Rough figures, taken from calculations and perturbed at random.

The approximate DFT (r2SCAN) data give the top of the highest hop in which the guest moves for the N–vacancy pair moving on the O sublattice in MgO (charge state +1) as 2.3 eV.
In the case of the Ta–vacancy pair moving on the W sublattice in W, the top of the highest hop in which the guest moves from approximate DFT (r2SCAN) is 2.13 eV.
For reference, the approximate DFT (r2SCAN) top of the highest hop in which the guest moves for the Mn–vacancy pair moving on the Rh sublattice in Rh is 0.38 eV.
For a system consisting of the Ca–vacancy pair moving on the Ga sublattice in GaN (charge state -4) (remark: The guest and the vacancy have formal charges of one sign, so they may repel, and be kept together only by the definition), the approximate DFT (r2SCAN) top of the highest hop in which the guest moves is 0.70 eV.
For the Sn–vacancy pair moving on the Pt sublattice in Pt, the top of the highest hop in which the guest moves at the approximate DFT (r2SCAN) level of theory is 0.27 eV.
Applied to C migration by the vacancy mechanism in LiTaO3 (R3c, rhombohedral, on O's site, paired with a vacancy of O, charge 0) (remark: The lowest form's or the saddle's largest moves, in the smaller cell and then in HSE06, add up to over 0.8 Å, so HSE06's value is less sure), approximate hybrid DFT (HSE06) gives the top of the highest hop in which the guest moves as 2.12 eV.
For the N–vacancy pair moving on the Se sublattice in hexagonal WSe<sub>2</sub> (P6<sub>3</sub>/mmc, bulk 2H, charge state +1), the top of the highest hop in which the guest moves at the approximate DFT (r2SCAN) level of theory is about 3.0 eV.
For Se migration by the vacancy mechanism in ZnTe (F-43m, zinc-blende, on Te's site, paired with a vacancy of Te, charge 0), approximate DFT (r2SCAN) gives the top of the highest hop in which the guest moves as about 2.06 eV.
The value we adopt for the approximate DFT (r2SCAN) top of the highest hop in which the guest moves of the N–vacancy pair moving on the Se sublattice in hexagonal WSe<sub>2</sub> (P6<sub>3</sub>/mmc, bulk 2H, charge state -1) is about 2.48 eV.
For the top of the highest hop in which the guest moves for the N–vacancy pair moving on the O sublattice in rhombohedral Al<sub>2</sub>O<sub>3</sub> (R-3c, corundum, charge state -1) (remark: At the highest saddle the closed shell isn't the lowest electronic state), the approximate hybrid DFT (HSE06) value is 4.7 eV.
Using approximate DFT (r2SCAN), we find that the top of the highest hop in which the guest moves for Hf migration by the vacancy mechanism in In2O3 (Ia-3, bixbyite, on In's site, paired with a vacancy of In, charge -2) is about 2.6 eV.
In the approximate DFT (r2SCAN) description of the Cl–vacancy pair moving on the O sublattice in tetragonal TiO<sub>2</sub> (I4<sub>1</sub>/amd, anatase, charge state +3) (remark: The r2SCAN search in 96 sites also met a path whose top is at only about 1.5 eV), the top of the highest hop in which the guest moves is 0.9 eV.
For the top of the highest hop in which the guest moves of the Fe–vacancy pair moving on the Al sublattice in rhombohedral Al<sub>2</sub>O<sub>3</sub> (R-3c, corundum, charge state -3, unpaired electrons: 5) (remark: 1 of the search's elastic bands or relaxations gave no result, which could hide a lower path), approximate DFT (r2SCAN) yields about 1.99 eV.
When the Ta–vacancy pair moving on the Rh sublattice in Rh is treated with approximate DFT (r2SCAN), the top of the highest hop in which the guest moves is about 1.81 eV.
The approximate DFT (r2SCAN) functional places the top of the highest hop in which the guest moves for Ga migration by the vacancy mechanism in Nb (Im-3m, bcc, on Nb's site, paired with a vacancy of Nb) at 0.6 eV.
The top of the highest hop in which the guest moves obtained with approximate hybrid DFT (HSE06) for F migration by the vacancy mechanism in Al2O3 (R-3c, corundum, on O's site, paired with a vacancy of O, charge +3) (remark: The guest and the vacancy have formal charges of one sign, so they may repel, and be kept together only by the definition) is about 1.89 eV.
The entry for Ga migration by the vacancy mechanism in ZrO2 (P21/c, monoclinic, on Zr's site, paired with a vacancy of Zr, charge -5) (remark: The guest and the vacancy have formal charges of one sign, so they may repel, and be kept together only by the definition) records the approximate hybrid DFT (HSE06) top of the highest hop in which the guest moves as 1.28 eV.
